# Predictions of a model fitted to DFT for real and hypothetical materials (not simulated directly)

With ML-r2SCAN+rVV10, we obtain for glassy lanthanum titanium scandium oxide (Ti/(La+Ti+Sc) = 0.4, Sc/(La+Ti+Sc) = 0.09) (remark: a learned potential made the glass) a density of 5.29 g/cm³. Calculations on glassy gallium hafnium silicon germanium oxide (Hf/(Ga+Hf+Si+Ge) = 0.27, Si/(Ga+Hf+Si+Ge) = 0.14, Ge/(Ga+Hf+Si+Ge) = 0.07) with ML-r2SCAN+rVV10 (remark: a learned potential made the glass) yield a density of 5.91 g/cm³. Calculations on amorphous Zr62Ti27Bi11 oxide with ML-r2SCAN+rVV10 (remark: a learned potential made the glass) yield a density of 5.56 g/cm³. Calculations on glassy Ge–Sb–Te (17 at.% Ge, 23 at.% Sb and 60 at.% Te) with ML-r2SCAN+rVV10 (remark: a learned potential made the glass) yield a density of 5.72 g/cm³. With ML-r2SCAN+rVV10, we obtain for glassy Zr–Ge–Te–S (23 at.% Zr, 4 at.% Ge, 42 at.% Te and 31 at.% S) (remark: a learned potential made the glass) a density of 4.82 g/cm³. Calculations on glassy AlON (43.9 at.% Al, 36.4 at.% O and 19.6 at.% N) with ML-r2SCAN+rVV10 (remark: a learned potential made the glass) yield a density of 3.10 g/cm³. With ML-r2SCAN+rVV10, we obtain for amorphous As70Fe19Ti9Bi2 oxide (remark: a learned potential made the glass) a density of 4.19 g/cm³. With ML-r2SCAN+rVV10, we obtain for glassy Ge–Te–Se (21 at.% Ge, 56 at.% Te and 23 at.% Se) (remark: a learned potential made the glass) a density of 5.09 g/cm³. With ML-r2SCAN+rVV10, we obtain for glassy tungsten zirconium oxide (Zr/(W+Zr) = 0.46) (remark: a learned potential made the glass) a density of 5.59 g/cm³. With ML-r²SCAN, we obtain for glassy Fe–Co–B (44 at.% Fe, 16 at.% Co and 40 at.% B) (remark: a learned potential made the glass) a density of 7.12 g/cm³. Calculations on melt-quenched amorphous W–Mn–Ta–La (61 at.% W, 16 at.% Mn, 15 at.% Ta and 8 at.% La) with ML-r²SCAN (remark: a learned potential made the glass) yield a density of 15.06 g/cm³. With ML-r²SCAN, we obtain for melt-quenched amorphous Ti–Al–Ni (84 at.% Ti, 13 at.% Al and 3 at.% Ni) (remark: a learned potential made the glass) a density of 4.47 g/cm³. Calculations on glassy Ge–Sb–Se–S (26 at.% Ge, 16 at.% Sb, 51 at.% Se and 7 at.% S) with ML-r2SCAN+rVV10 (remark: a learned potential made the glass) yield a density of 4.63 g/cm³. With ML-r2SCAN+rVV10, we obtain for glassy silicon phosphorus strontium oxide (P/(Si+P+Sr) = 0.29, Sr/(Si+P+Sr) = 0.06) (remark: a learned potential made the glass) a density of 2.44 g/cm³. Calculations on amorphous Sr44Ti25Si22Na9 oxide with ML-r2SCAN+rVV10 (remark: a learned potential made the glass) yield a density of 3.79 g/cm³. Calculations on glassy Nb–Ga–Se (43 at.% Nb, 34 at.% Ga and 23 at.% Se) with ML-r2SCAN+rVV10 (remark: a learned potential made the glass) yield a density of 6.93 g/cm³.